Machine-learning estimates, not calculations

compound; case; theory; result
zinc-blende InP; P on the In sublattice in the first coordination shell of the As_In substitutional defect; ML-predicted HSE06; binding energy (positive if they attract) (As_In(0) + P_In(+2) → As_In–P_In(+2)) 0.53 eV
zinc-blende SiGe; O on Si's site next to Sn on Si's site, an ordered alloy; estimated HSE06; binding energy of the 0 complex 0.42 eV